Estimates for ideal, clean interfaces

With estimated r2SCAN+rVV10, we obtain for B$_{27}$-TiB(001) with a rhombohedral Y$_2$C(0001) overlayer a work of separation of 3.11 J/m².
With estimated r2SCAN+rVV10, we obtain for Pt(001) deposited on MgB-terminated aluminium diboride-type MgB$_2$(10$\bar{1}$4) (remark: this method has passed no lab check, and failed one on pairs that react) a work of separation of 4.19 J/m².
With estimated r2SCAN+rVV10, we obtain for AgMg(110) deposited on MgB-terminated aluminium diboride-type MgB$_2$(10$\bar{1}$4) (remark: this method has passed no lab check, and failed one on pairs that react) a work of separation of 1.94 J/m².
With estimated r2SCAN+rVV10, we obtain for P4/mbm YB4(110) on Pm-3m SrMg(111) a work of separation of 2.7 J/m².
With estimated r2SCAN+rVV10, we obtain for tetragonal ZrO$_2$(101) with a hexagonal Tm(0001) overlayer (remark: this method failed a lab check: work of separation) a work of separation of 2.48 J/m².
Calculations on orthorhombic Ir$_2$Si(001) with a tetragonal HfH$_2$(112) overlayer with estimated r2SCAN+rVV10 yield a work of separation of 3.46 J/m².
Calculations on monoclinic TaON(100) with an α-CdP$_2$(100) overlayer with estimated r2SCAN+rVV10 yield a work of separation of 0.98 J/m².
With estimated r2SCAN+rVV10, we obtain for orthorhombic Sb$_2$S$_3$(100) with a rhombohedral Bi(0001) overlayer (remark: this method failed a lab check: work of separation) a work of separation of 0.25 J/m².